Crystal, Method, Remark, low-frequency dielectric constant
amorphous Zn85Al15 oxynitride with 26% N, ML-DFT (r2SCAN), a learned potential made the glass, 12.4
a-Al0.38H0.33N0.18C0.11 (2.510 g/cm3), ML-DFT (r2SCAN), a learned potential made the glass, 8.4
amorphous Y50Al28Te22 oxide, ML-DFT (r2SCAN), a learned potential made the glass, 15.5
amorphous Nb82Si18 oxide, ML-DFT (r2SCAN), a learned potential made the glass, 17.9